Machine-learning estimates, not calculations

Within ML-HSE, an As-on-Hf substitution next to a N interstitial defect in m-HfO2 (remark: shallow levels aren't counted) is found to have an E_c − ε(+3/+2) of 4.04 eV.